Estimates for ideal, clean interfaces

ML-predicted r²SCAN+rVV10 gives Cu3Au (111)/orthorhombic perovskite-structured LaGaO3 (010) (remark: this method failed a lab check: a work of adhesion's change between two substrates) a W_sep of 1.69 J m⁻².
ML-predicted r²SCAN+rVV10 gives P63/mmc Pt2B(0001) on Fm-3m CaSe(100) (remark: this method failed a lab check: work of separation) a W_sep of 1.28 J m⁻².
ML-predicted r²SCAN+rVV10 gives Pna21 ZnCl2(010) on Pbcn Rh2S3(100) a W_sep of 0.95 J m⁻².
ML-predicted r²SCAN+rVV10 gives the ZrGe (110)/HfSi2 (021) interface a W_sep of 2.49 J m⁻².
ML-predicted r²SCAN+rVV10 gives the WC (10-11)/TaB (111) interface a W_sep of 5.7 J m⁻².
ML-predicted r²SCAN+rVV10 gives the Nb3Sn (110)/ZrRu (110) interface a W_sep of 3.96 J m⁻².
ML-predicted r²SCAN+rVV10 gives the B13C2 (0001)/NiS (10-11) interface a W_sep of 3.01 J m⁻².
ML-predicted r²SCAN+rVV10 gives the RhTe (10-10)/TaN (10-11) [P-6m2] interface a W_sep of 2.87 J m⁻².
ML-predicted r²SCAN+rVV10 gives the Mg (10-10)/TaAs (001) interface a W_sep of 2.74 J m⁻².
ML-predicted r²SCAN+rVV10 gives the TiRe (111)/Cu3Al (001) interface a W_sep of 3.98 J m⁻².
ML-predicted r²SCAN+rVV10 predicts that the KMnF3 (100)/BaWO4 (001) interface has a W_sep of 0.92 J m⁻².
ML-predicted r²SCAN+rVV10 predicts that V (110)/zircon-structured ScPO4 (100) (remark: this method failed a lab check: a work of adhesion's change between two substrates) has a W_sep of 1.31 J m⁻².
ML-predicted r²SCAN+rVV10 predicts that the RbNdS2 (10-14)/GaSb (110) interface has a W_sep of 0.43 J m⁻².
ML-predicted r²SCAN+rVV10 gives the NiO (100)/FeAs2 (101) interface a W_sep of 1.07 J m⁻².
ML-predicted r²SCAN+rVV10 gives the HoRh (110)/InGaO3 (0001) interface (remark: this method failed a lab check: work of separation) a W_sep of 3.1 J m⁻².
ML-predicted r²SCAN+rVV10 predicts that the hexagonal CdSe (0001)A/Li3As (10-10) interface has a W_sep of 1.05 J m⁻².